ML estimates for real and hypothetical materials

Ti3V2Sb(PO4)6 (R3, #146), for T = 300 K; ML-r²SCAN; lattice thermal conductivity 2.77 W/(m K)
monoclinic LaTaO4(001)/monoclinic InGa3N4(010) [wurtzite (11-20)] heterojunction; ML-r2SCAN+rVV10 with HSE06 band edges; conduction offset (film less substrate) 1.04 eV
BaDy3Tl3Se7 (Pnma), at 300 K; ML-r2SCAN+rVV10; heat capacity weighted anharmonic linewidth percent of frequency 4.13
KMnAs2O7 (P-1, #2); ML-r2SCAN+U; vibrational free energy (600 K) -47 meV/atom